ordered Sr2Ge0.5Si0.5 (space group No. 166) by ML-r2SCAN => estimated band gap 0.56 eV
B2Li2Rh3 (space group No. 55) by ML-r2SCAN => estimated band gap 0.00 eV